Output of a DFT surrogate for known or invented materials (not simulated directly)

According to ML-HSE06 hybrid DFT, C5H5Ag2Cl2NS [P2_1/c] has a predicted band gap E_g of 3.26 eV.
At the ML-r²SCAN, quasi-harmonic to first order level, the titanium telluride Ti5Te8 [P-3m1] shows a mean linear thermal expansion coefficient at 300 K from r2SCAN of 15.3 ppm/K.
At the ML-r²SCAN+rVV10 with HSE06 band edges level, ML WSSe (S side down) supported on Cu (110) (remark: this method failed a lab check) shows a φ_Bn of 0.42 eV.
According to ML-r2SCAN meta-GGA, amorphous Te57Sr25Al18 oxynitride with 60% N (remark: a learned potential made the glass) has a static relative permittivity of 15.7.
According to ML-r²SCAN+rVV10 with HSE06 band edges, HfO2 (210) [Pca2_1] contacted by RuO2 (110) [P4_2/mnm] (remark: this method failed a lab check) has a φ_Bn of 3.73 eV.
At the ML-r²SCAN with HSE06 band edges level, Mg replacing Cu (MgCu) in yttrium copper oxide YCuO2 [R-3m] (in the growth that favours it most) (remark: further charges may be stable) shows a formation energy with the Fermi level at midgap of 2.92 eV.
At the ML-HSE06 hybrid DFT level, Br6K2O18Pd [R-3] shows a predicted band gap E_g of 3.50 eV.
According to ML-GW (G0W0@HSE06), K2Pt3TiBr12 [P-1] has a predicted band gap E_g of 3.08 eV.